| Crystal | Symmetry | Case | Functional | Remark | Result |
|---|---|---|---|---|---|
| Pd3In8Rh | C2 | (11-1) surface | ML-r²SCAN | - | surface energy σ 0.89 J m-2 |
| ML GeS on a TiN (100) electrode | - | - | ML-r²SCAN+rVV10 | - | ideal work of separation (unrelaxed) 0.81 J m-2 |
| trigonal Ho2O2Se (01-11)/orthorhombic Ca2SiO4 (100) heterojunction | - | - | ML-r²SCAN+rVV10 with HSE06 band edges | 4f levels left out | VBO (Ho2O2Se − Ca2SiO4) 2.25 eV |
| Al0.25Ga0.75As/AlAs0.5625P0.4375 heterostructure, strained to Ge (110) | - | - | ML-HSE06+SOC | this method failed a lab check | CBO (AlAs0.5625P0.4375 − Al0.25Ga0.75As) -0.22 eV |
| AuAgSrCa | Cmce, no. 64 | - | ML-r²SCAN | - | estimated bandgap energy 0.00 eV |
| Sc2NiO4(110) | P4_122, no. 91 | - | ML-r²SCAN+U | - | ionization potential 5.15 eV |
| Ag2CdSiSe2S2 | C2 | (100) surface | ML-r²SCAN | - | ionization potential 5.27 eV |
| tetragonal Sr2TiO4 (001) deposited on trigonal Er2O2Se (0001), coincidence cell 3 | - | - | ML-r²SCAN+rVV10 | this method failed a lab check | work of separation 1.01 J m-2 |
| amorphous Ag44Te33Se23 (at.%) | - | - | ML-r²SCAN+rVV10 | a learned potential made the glass | per-atom formation energy 0.00 eV/atom |
| VCs2I5Cl | Cm, no. 8 | - | ML-r²SCAN+U+rVV10 | - | estimated bandgap energy 0.24 eV |
| Si0.34375Ge0.65625/Si0.5Ge0.4375Sn0.0625 heterostructure, strained to Ge (001) | - | - | ML-HSE06+SOC | this method failed a lab check | CBO (Si0.5Ge0.4375Sn0.0625 − Si0.34375Ge0.65625) -0.07 eV |
| a-HfSiO4–crystalline HfZrN2 interface, with 4.5 interfacial O atoms per nm² | - | - | ML-r²SCAN | a learned potential made the glass; this method failed a lab check | WF_eff 4.29 eV |
| AlBiTeO6 | C2, no. 5 | neutral missing Bi atom, Bi-rich | ML-r²SCAN | - | defect formation enthalpy ΔHf 7.98 eV |
| amorphous Al42Sn37P21 oxide | - | - | ML-r²SCAN+rVV10 | a learned potential made the glass | E-modulus 112 GPa |
| Ir2V | Pnma, no. 62 | - | ML-GGA-PBEsol | - | ρ(300 K) 38.9 micro-ohm cm |
| monolayer MoSSe (S side down) on graphite | - | - | ML-r²SCAN+rVV10 with HSE06 band edges | this method failed a lab check | ΦBn 0.21 eV |